Surrogate-model predictions

[surrogate r²SCAN+rVV10] Ta₂N(112̄1̄) grown on K₂HgO₂(110) (remark: this method failed a lab check: work of separation): ideal work of separation = 2.25 J/m2
[surrogate r²SCAN+rVV10] F-43m LiAlGe(110) on Fm-3m SrS(100): ideal work of separation = 0.41 J/m2